Estimates, from a fitted model

Columns: ML-estimated thermal conductivity [W/(m K)]; ML-estimated enthalpy of formation from the elements [eV per atom]
EuScMn2As3 (europium scandium manganese arsenide) is 2.3 -0.98
InGe0.25Si0.75Te3 is 0.58 -0.28
Zn0.48Mg0.52Se (zinc magnesium selenide) is 4.9 -1.18
CsIn3Sb6O20 is 7.9 -1.76
Pr3NbO7 (praseodymium niobium oxide) is 0.9 -3.53
Na-Ta compound NaTa is 25 0.26
Rb3Gd3FeHg3S10 is 0.62 -1.38
LaH2.1F0.9 is 4.5 -1.81
Ba3Si2O7 is 1.9 -3.36
MnSi2 (manganese disilicide) is 10 -0.28
Cs0.95Rb0.05Tl0.84Cl3 (cesium rubidium thallium chloride) is 0.48 -1.53
Rb3ZnGeBAs4 is 1.2 -0.38
BaLiInS3 (barium lithium indium sulfide) (Pnma) is 1.3 -1.58
Ba0.5Sr0.5F2 (barium strontium fluoride) is 3.6 -4.20
Lu3Ni3Sb4 (I-43d) is 2.6 -0.86
Ca2P6O17 is 2.6 -2.69